Learned estimates of DFT results.

At the ML-r2SCAN meta-GGA level, K₂Mg₂Si₃O₉ (P2₁/c, no. 14) shows an εs of 6.1.
According to ML-r2SCAN meta-GGA, Hg₄CdSe₅ (I-4, no. 82) has a shear modulus of 14 GPa.